Estimated by a model fitted to DFT

With estimated r2SCAN+rVV10, we obtain for HfB12 (111)/TiIr3 (100) a work of separation of 6.1 J/m².
Calculations on ScAl3 (110)/NaYS2 (10-14) with estimated r2SCAN+rVV10 (remark: this method failed a lab check: work of separation) yield a work of separation of 1 J/m².